# A fitted model's guesses for materials that may not exist

When a nitrogen-on-hydrogen substitution in CsH4I3 in C2/m is calculated with an ML model of the study of a defect (r2SCAN+rVV10, against HSE06's band edges) (remark: further charges may be stable), the ΔH_f of the defect at E_F = E_VBM + E_g/2 in its most favorable growth limit is 2.4 eV. When Sr4SbNF2 in P-1 is calculated with ML-r2SCAN, the ε_s is 15. We ran ML-r2SCAN+rVV10 on GeSb2Se4 in R-3m (remark: without LO-TO splitting) and found that its highest optical phonon frequency at Γ is 211 1/cm. We ran ML-r2SCAN on the (102) surface of Ta8Nb in I-4 and found that its work function is 4.2 eV. We ran ML-HSE06 on an iron-on-tellurium substitution in AgHg2AlTe4 in I-42m (remark: further charges may be stable) and found that its acceptor level (1−/0) above E_v is 0.5 eV. When the (101) surface of Ga2BiTe in I41/amd is calculated with ML-r2SCAN+rVV10, the surface energy γ is 0.5 J/m². When Sr4CrPd3Pt3Au in Pm is calculated with ML-PBEsol with spin–orbit coupling, the electron-phonon resistivity at 300 K is 40 μΩ-cm. When Co3B2 in P-1 is calculated with ML-r2SCAN, the plasma frequency is 2.8 eV. We ran ML-r2SCAN on the (111) surface of Sr2RhTaO6 in Fm-3m (from the bulk band edges) and found that its E_vac − E_VBM is 4.1 eV. When the (100) facet of ScPdGa2 in Cmcm is calculated with ML-r2SCAN, the surface energy γ is 1.6 J/m². When amorphous Y34As33Te33 is calculated with ML-r2SCAN (remark: a learned potential made the glass), the ε(0) is 21. We ran ML-PBEsol on the (312) facet of ditantalum silicide in I4/mcm and found that its work function is 4.3 eV. We ran ML-HSE06 with spin–orbit coupling on the Al0.1875Ga0.8125As0.875P0.125/Si1−xGex (x = 0.6875) heterojunction, pseudomorphic on AlP0.75Sb0.25(001) (remark: this method failed a lab check) and found that its barrier height for electrons going from the first layer to the second layer is -0.2 eV. When non-crystalline Ge46In6Si7Nb41 is calculated with ML-r2SCAN with HSE06's shift (remark: a learned potential made the glass; this method failed a lab check), the predicted E_Tauc is 2.2 eV. We ran ML-r2SCAN on praseodymium phosphate in P3 (remark: without LO-TO splitting) and found that its highest optical phonon frequency at Γ is 1108 1/cm. We ran ML-r2SCAN+rVV10 with HSE06 band edges on P42/mnm MoO2(100) on P-31m SrSb2O6(10-12) (remark: this method failed a lab check) and found that its Schottky barrier height for electrons is 1.3 eV. When the interface between LaPt5 and AlGaN2(000-1) is calculated with ML-r2SCAN, the interface energy E_int is 1.4 J/m². When non-crystalline 28.2Al2O3-47.4ZrO2-24.4BaO (mol%) is calculated with ML-r2SCAN+rVV10 (remark: a learned potential made the glass), the Young modulus is 98 GPa. When non-crystalline 57TiO2-43ZrO2 (mol%) is calculated with ML-r2SCAN+rVV10 (remark: a learned potential made the glass), the Young modulus is 131 GPa. When a bromine-on-sulfur substitution in Al4(P2S6)3 in C2 is calculated with ML-HSE06 (remark: further charges may be stable), the acceptor level (1−/0) above E_v is 2.0 eV. We ran ML-r2SCAN with HSE06 band edges on an interstitial hydrogen atom in tristrontium silicate in P4/ncc (at the allowed chemical potentials that minimize its formation energy) (remark: further charges may be stable) and found that its defect formation energy at mid-gap is 1.0 eV. When K4Na6Sb2P3Se15 in I4 is calculated with ML-r2SCAN and r2SCAN+rVV10, the ε_s is 11. When ZnV2(PO4)2F2 in P312 is calculated with ML-r2SCAN+U, the K_0 is 113 GPa. When AuNiB in Pnma is calculated with ML-r2SCAN, the K_0 is 194 GPa.